| Formula | Symmetry | Theory | Result |
|---|---|---|---|
| orthorhombic La₅Mg₆Ga₂Cu₁₉Ir | #38 | ML-r2SCAN | free-carrier plasma frequency 2.89 eV |
| orthorhombic Ba₂Ga₅Zn₄ | #64 | ML-r2SCAN | free-carrier plasma frequency 3.34 eV |
| orthorhombic Sr₃Zn | #63 | ML-r2SCAN | free-carrier plasma frequency 2.43 eV |
| cubic Yb₄Ca₄Fe₃H₂₂ | #215 | ML-r2SCAN | free-carrier plasma frequency 0.46 eV |
| rhombohedral SrPd₄AlSn₂ | #166 | ML-r2SCAN | free-carrier plasma frequency 5.54 eV |
| monoclinic Dy₃NiSn₃ | #12 | ML-r2SCAN | free-carrier plasma frequency 2.34 eV |
| monoclinic Be₄V₄Sn₃Sb₉Au₂₀ | #11 | ML-r²SCAN+rVV10, from the Fermi surface | mean free-carrier plasma frequency ω_pl 2.64 eV |
| orthorhombic SrYb₅Sn₂Pd₄ | #38 | ML-r2SCAN | free-carrier plasma frequency 1.96 eV |